Rough figures, taken from calculations and perturbed at random.

Approximate r2SCAN+rVV10 with HSE06 band edges | the bct indium(001)/rhombohedral barium hexafluorostannate (10-10) interface (remark: this method failed a lab check: a barrier's change between two metals on one substrate) | barrier height Φ_Bp | 7.18 eV
The table lists the approximate r2SCAN with HSE06 band edges barrier height Φ_Bp for WB on diamond(111) (remark: this method failed its lab check) as 0.38 eV.
The approximate r2SCAN+rVV10 with HSE06 band edges result for the barrier height Φ_Bp of the B2 TbZn(100)/t-HfO2(001) interface (remark: this method failed a lab check: a barrier's change between two metals on one substrate; 4f levels left out) is about 5.0 eV.
Within approximate r2SCAN with HSE06 band edges, the barrier height Φ_Bp for the largely disordered PtTi–a-HfO2 interface, interfacial oxygen 2 nm⁻² (remark: a learned potential made the glass; doubtful) comes to about 4.22 eV.
Going by approximate r2SCAN with HSE06 band edges, the barrier height Φ_Bp for the scandium/AlGaAs2(110) contact (remark: this method failed a lab check: a barrier's change between two contacts on one III–V crystal; this method failed a lab check: a barrier's change between two nitrides or other such compounds on Si or Ge) should be 1.1 eV.
For the tetragonal Ti5Si4(001)/monoclinic lanthanum oxyorthosilicate (010) interface (remark: this method failed a lab check: a barrier's change between two metals on one substrate), the approximate r2SCAN+rVV10 with HSE06 band edges barrier height Φ_Bp is 4.10 eV.
Result for the hexagonal tungsten carbide (10-10)/tetragonal zinc germanium arsenide (100) interface (remark: this method failed a lab check: a barrier's change between two metals on one substrate), approximate r2SCAN+rVV10 with HSE06 band edges level, barrier height Φ_Bp: 0.44 eV.
For the Hf5Si3/silicon(111) contact, with interfacial Bi (remark: this method failed its lab check), approximate r2SCAN with HSE06 band edges gives the barrier height Φ_Bp as 0.6 eV.
The approximate r2SCAN+rVV10 with HSE06 band edges barrier height Φ_Bp for the hexagonal yttrium disilicide (10-10)/tetragonal InGaP2(001) [zincblende (100)] interface (remark: this method failed a lab check: a barrier's change between two metals on one substrate) is about 1.3 eV.
What does approximate r2SCAN+rVV10 with HSE06 band edges give for the barrier height Φ_Bp of P-6m2 MoC(11-20) on I-42m Ag2ZnSnS4(103) (remark: this method failed a lab check: a barrier's change between two metals on one substrate)? about 0.22 eV.
If you need the barrier height Φ_Bp for the Ti5Ge3/SiGe(110) contact, approximate r2SCAN with HSE06 band edges gives about 0.57 eV.
Note on the PtSn2/gallium nitride (10-10) contact (remark: this method failed its lab check): barrier height Φ_Bp with approximate r2SCAN with HSE06 band edges is 2.07 eV.
The short answer is that the approximate r2SCAN with HSE06 band edges barrier height Φ_Bp for CoSb on Si(110) (remark: this method failed its lab check) is about 0.65 eV.
Our approximate r2SCAN with HSE06 band edges estimate of the barrier height Φ_Bp for the MgPd/3C-SiC(110) contact (remark: this method failed its lab check) is 1.84 eV.
The barrier height Φ_Bp that approximate r2SCAN+rVV10 with HSE06 band edges assigns to the hexagonal Ru7B3(0001)/trigonal GST(0001) interface (remark: this method failed a lab check: a barrier's change between two metals on one substrate) is about -0.12 eV.
Result for the NbPd3/zinc oxide (000-1) contact (remark: this method failed its lab check), approximate r2SCAN with HSE06 band edges level, barrier height Φ_Bp: about 2.6 eV.
